Predictions of a model fitted to DFT for possibly hypothetical materials (not calculations)

Compound, Functional, Remark, Elastic modulus [GPa]
"a-Te-Ge-Se-As (23 at.% Ge, 23 at.% Se and 17 at.% As, balance Te)", ML-r²SCAN+rVV10, a learned potential made the glass, 19.5